Surrogate-model predictions:

Formula	Space group	Functional	Cohesive energy per atom [eV/atom]
Tm3Ti3Ga2N8	Pmmm	ML-r2SCAN	5.99
hafnium digermanide	#189	ML-r2SCAN	5.09
Bi3Pd3Y	#12	ML-r2SCAN	3.82
Fe4Ir4MnSi4Ti3	#225	ML-r2SCAN	5.88
ScBiBr6	P-6	ML-r2SCAN	3.14
BIr2NbNi2PtSc	#129	ML-r2SCAN	6.39
F6KRb2Y	#223	ML-r2SCAN	4.70
CrFe2Hf2Ir5	#212	ML-r2SCAN	6.72
Nb2PPd8	#71	ML-r2SCAN	4.89
AgAuBa4C	#12	ML-r2SCAN	3.38
Ac2MgTiN4	Pnma	ML-r2SCAN+rVV10	5.75
Ba6Cu5Sb	Immm	ML-r2SCAN	3.05
BaNa2O4Si	#121	ML-r2SCAN+rVV10	5.32
In2Pd3Y	#123	ML-r2SCAN	4.26
Cl3SeTl	#14	ML-r2SCAN+rVV10	2.57
ClLaO2Se	#107	ML-r2SCAN+rVV10	5.06
C14H32N6	P-1	ML-r2SCAN+rVV10	4.18
K5O4Sb	#12	ML-r2SCAN+rVV10	3.37
PdPt4Si3Y2	#123	ML-r2SCAN	6.02
Ge2IrRh	#12	ML-r2SCAN	5.50
I8In4LaNa	#130	ML-r2SCAN	2.76
CoFe3Ta2	#194	ML-r2SCAN	5.92
CaMgNi2O	#123	ML-r2SCAN	4.18
Be6BCl3F12	R-3m	ML-r2SCAN	5.01